Estimated by a model fitted to DFT

Within surrogate r2SCAN+rVV10, fcc Pt(111) on top of tetragonal Sn(100) is found to have a work of separation of 3.1 J/m².